Surrogate-model predictions

1. Cmcm LaRh(001) on Imma Zn2SnO4(001) [spinel (100)]: ML-predicted r2SCAN+rVV10 (remark: this method failed a lab check: work of separation) work of separation W<sub>sep</sub> 2.9 J/m2